Q: What does ML-r²SCAN+rVV10 give for La4GeBiS2 (space group R3)?
A: The estimated energy band gap is 0.0 eV.

Q: What does ML-HSE06 with spin–orbit coupling give for the InSb0.9375P0.0625/Mg0.875Cd0.125Te heterojunction, strained to InAs0.3125P0.6875 (001) (remark: this method failed a lab check)?
A: The conduction band offset Ec(Cd0.125Mg0.875Te) − Ec(InP0.0625Sb0.9375) is 0.8 eV.

Q: What does ML-r²SCAN+rVV10 with HSE06 band edges give for rhombohedral Bi4Se3(0001) on orthorhombic ZrO2(110), fit 3 (remark: this method failed a lab check)?
A: The Schottky barrier height for electrons is 2.6 eV.

Q: What does ML-DFT (r2SCAN) give for the (10-12) hexagonal Co(OH)Cl surface (space group No. 186) (from the bulk band edges)?
A: The VBM depth below vacuum is 6.6 eV.

Task: estimate the ML-DFT (r2SCAN) result for Ac2Ce3Al2Au7 (space group Fmm2).
Answer: Drude plasma frequency 2.6 eV

Q: What does ML-r²SCAN with HSE06 band edges give for Cu_Mg in rhombohedral MgTiO3 (space group No. 148) (remark: further charges may be stable)?
A: The transition level ε(+/0) measured from the VBM is 1.8 eV.

Q: What does ML-r²SCAN+rVV10 give for glassy Hf30.4Ti8.1O30.8N30.8 (remark: a learned potential made the glass)?
A: The per-atom formation energy is -2.6 eV per atom.

Q: What does an ML model of a learned potential give for glassy Si18.6Al14.6Ta3.3O55.9N7.6?
A: The volumetric mass density is 3.1 g cm⁻³.

Q: What does ML-hybrid DFT (HSE06) give for K3SiAgSnS6 (space group P1)?
A: The estimated energy band gap is 3.2 eV.

Task: estimate the ML-DFT-PBEsol result for rhombohedral LiCa3PtO6 (space group No. 167).
Answer: formation energy -2.2 eV per atom

Task: estimate the ML-r²SCANh result for rhombohedral Ba2Al4SiRu2O14 (space group No. 166).
Answer: estimated energy band gap 1.6 eV

Task: estimate the ML-DFT (r2SCAN) result for the (11-26) rhombohedral KBaIn2Mo4O12 surface (space group No. 166).
Answer: γ_surf 1.2 J/m^2

Q: What does ML-DFT-PBEsol give for rhombohedral Zr2B2Se (space group No. 166)?
A: The intrinsic resistivity at 300 K is 15 uOhm cm.

Task: estimate the ML model of the study of a defect (r²SCAN+rVV10, against HSE06's band edges) result for interstitial C in MgSc2Se4 (space group Pnma) (remark: further charges may be stable).
Answer: defect formation enthalpy at mid-gap EF under the growth conditions most favourable to the defect 4.0 eV

Task: estimate the ML-r²SCAN+rVV10 result for triclinic C8H15N5O8 (space group No. 2).
Answer: me* 10 m_e

Q: What does an ML model of a learned potential give for glassy Si25.2Al9.8O65?
A: The volumetric mass density is 2.3 g cm⁻³.